Values estimated by a neural network for real and hypothetical materials (not simulated directly):

compound, method, remark, formation energy [eV/atom]
amorphous Hf59Si34Ta7 oxide, ML-r2SCAN+rVV10, a learned potential made the glass, -3.38
amorphous silicon tantalum phosphorus oxide (Si0.53Ta0.31P0.16O2.235), ML-r2SCAN+rVV10, a learned potential made the glass, -2.85
amorphous calcium silicon oxide (Ca0.58Si0.42O1.42), ML-r2SCAN+rVV10, a learned potential made the glass, -3.24
amorphous Nb51Y45Ti4 oxide, ML-r2SCAN+rVV10, a learned potential made the glass, -3.35